At the ML-r2SCAN+SOC level, C₁₂F₁₁IO [P1̄, No. 2] shows a hole-band spin splitting of 0.0 meV.

At the ML-r2SCAN+SOC level, KHICl [Pm, No. 6] shows a hole-band spin splitting of 0.1 meV.

At the ML-r2SCAN+SOC level, Tm4Th3O12 [P-1] shows a hole-band spin splitting of 0.0 meV.

According to ML-r2SCAN+SOC, C₁₅H₁₃ClBi₂O [P2₁, No. 4] has a hole-band spin splitting of 8.2 meV.